Machine-learning estimates, not calculations

corundum aluminum(III) oxide, As diffusing interstitially, q = +3 | ML-estimated HSE06 | migration barrier 3.02 eV
zinc monoxide, P diffusing interstitially, q = +1 | estimated r²SCAN | migration barrier 1.09 eV
gallium monophosphide, As diffusing interstitially, q = +3 | ML-predicted r²SCAN | migration barrier 1.55 eV
diamond-cubic carbon, migration of the Au_{C}–Va_{C} pair, q = -1 | ML-predicted r²SCAN | migration barrier 9.53 eV
rutile tin(IV) oxide, migration of the As_{O}–Va_{O} pair, q = -1 | surrogate HSE06 | migration barrier 3.19 eV
3C-carborundum, F diffusing interstitially, q = +1 | ML-predicted r²SCAN | migration barrier 2.4 eV
tetragonal tin(II) oxide, migration of the C_{O}–Va_{O} pair, q = 0 | ML-estimated r²SCAN | migration barrier 1.93 eV
WC-type tantalum mononitride, vacancy-assisted diffusion of substitutional silver on nitrogen sites | ML-r²SCAN | migration barrier 4.91 eV